Machine-learning estimates, not calculations

film of Fd-3m LiZn (111) on P-62m CaAgAs (10-10); ML-estimated r²SCAN+rVV10 (remark: this method failed a lab check: work of separation); work per unit area to separate the interface into two free surfaces: 1.95 J/m²
film of P4<sub>2</sub>/mnm MoO<sub>2</sub> (101) on Pnma LaInO<sub>3</sub> (110); ML-estimated r²SCAN+rVV10 (remark: this method failed a lab check: work of separation); work per unit area to separate the interface into two free surfaces: 2.16 J/m²
film of P2<sub>1</sub>/m TaSe<sub>3</sub> (10-1) on Fm-3m Pd (111); ML-estimated r²SCAN+rVV10; work per unit area to separate the interface into two free surfaces: 1.2 J/m²
P63/mmc Pt2B(0001) on F-43m HoNiSb(110); ML-estimated r²SCAN+rVV10 (remark: this method failed a lab check: work of separation); work per unit area to separate the interface into two free surfaces: 2.93 J/m²
film of Pm-3m AuZn (110) on R-3c LaAlO<sub>3</sub> (10-14); ML-estimated r²SCAN+rVV10 (remark: this method failed a lab check: work of separation); work per unit area to separate the interface into two free surfaces: 1.37 J/m²
Pm-3m NdZn(111) on C2/m Ga4GeO8(20-1); ML-estimated r²SCAN+rVV10 (remark: this method failed a lab check: work of separation); work per unit area to separate the interface into two free surfaces: 1.5 J/m²
film of Fm-3m VH<sub>2</sub> (111) on Fm-3m Al (110); ML-estimated r²SCAN+rVV10; work per unit area to separate the interface into two free surfaces: 1.52 J/m²
film of F-43m InAs (110) on Fm-3m SnF<sub>3</sub> (111); ML-estimated r²SCAN+rVV10; work per unit area to separate the interface into two free surfaces: 0.31 J/m²
RuAl(110) on KBr(001) (rock salt structure); ML-estimated r²SCAN+rVV10 (remark: this method failed a lab check: a work of adhesion's change between two substrates); reversible work per unit area to separate the interface into two free surfaces: 0.48 J/m²
film of P6<sub>3</sub>/mmc YSF (10-10) on P4/nmm PrOI (001); ML-estimated r²SCAN+rVV10; work per unit area to separate the interface into two free surfaces: 0.18 J/m²
film of Fd-3m PrPt<sub>2</sub> (110) on P2/c GdTaO<sub>4</sub> (001); ML-estimated r²SCAN+rVV10 (remark: this method failed a lab check: work of separation); work per unit area to separate the interface into two free surfaces: 1.5 J/m²
film of Fd-3m YNi<sub>2</sub> (110) on R-3c Cr<sub>2</sub>O<sub>3</sub> (01-12); ML-estimated r²SCAN+rVV10 (remark: this method failed a lab check: work of separation); work per unit area to separate the interface into two free surfaces: 3.25 J/m²
Fm-3m Ag(100) on P42/mnm MgTa2O6(100); ML-estimated r²SCAN+rVV10 (remark: this method failed a lab check: work of separation); work per unit area to separate the interface into two free surfaces: 0.59 J/m²
P63/mmc AuSn(0001) on Cmc21 MoP2(111); ML-estimated r²SCAN+rVV10; work per unit area to separate the interface into two free surfaces: 1.76 J/m²
film of Pnma TiSi (001) on Fm-3m Ni (111); ML-estimated r²SCAN+rVV10; work per unit area to separate the interface into two free surfaces: 3.76 J/m²
film of P6<sub>3</sub>/mmc La (0001) on Cmcm Zr<sub>3</sub>AlN (001); ML-estimated r²SCAN+rVV10; work per unit area to separate the interface into two free surfaces: 2.25 J/m²
Bi(0001) on VC(110) (rock salt structure); ML-estimated r²SCAN+rVV10 (remark: this method has passed no lab check, and failed one on pairs that react); reversible work per unit area to separate the interface into two free surfaces: 1.4 J/m²
film of P-3m1 Sb<sub>2</sub>Te (0001) on Cmcm Hf<sub>3</sub>AlN (001); ML-estimated r²SCAN+rVV10; work per unit area to separate the interface into two free surfaces: 1.87 J/m²
Fm-3m LiI(100) on P63mc AlN(10-10); ML-estimated r²SCAN+rVV10; work per unit area to separate the interface into two free surfaces: 0.76 J/m²
film of Pm-3m TiRe (111) on Pbam Y<sub>4</sub>C<sub>5</sub> (010); ML-estimated r²SCAN+rVV10; work per unit area to separate the interface into two free surfaces: 4.67 J/m²
film of Pnma Ir<sub>3</sub>Si<sub>4</sub> (100) on Fm-3m Fe<sub>3</sub>Si (100); ML-estimated r²SCAN+rVV10; work per unit area to separate the interface into two free surfaces: 4.44 J/m²
Zn(0001) on LiTaO3(11−20) (lithium niobate structure); ML-estimated r²SCAN+rVV10 (remark: this method failed a lab check: a work of adhesion's change between two substrates); reversible work per unit area to separate the interface into two free surfaces: 0.57 J/m²
film of P6<sub>3</sub>/mmc PtSb (10-10) on Pnma Cr<sub>3</sub>C<sub>2</sub> (001); ML-estimated r²SCAN+rVV10; work per unit area to separate the interface into two free surfaces: 2.46 J/m²
film of Fm-3m Th (110) on I4<sub>1</sub>md NbAs (103); ML-estimated r²SCAN+rVV10; work per unit area to separate the interface into two free surfaces: 2.81 J/m²